Estimated by a model fitted to DFT

| Formula | Symmetry | System | Functional | Remark | Result |
|---|---|---|---|---|---|
| monoclinic HfO2 | P21/c, No. 14 | diffusion of interstitial Cr, monoclinic, doubly positive | ML-estimated HSE06 | - | migration barrier 2.83 eV |
| monoclinic ZrO2 | P21/c, No. 14 | defect pair of a Sn substitutional on Zr and interstitial C | ML-HSE06 | shallow levels aren't counted | transition level above valence band (-2/-4) 4.63 eV |
| corundum (Al2O3) | - | defect pair of an Ag substitutional on Al and interstitial N | ML-predicted HSE06 | shallow levels aren't counted | transition level above valence band (-2/-3) 4.72 eV |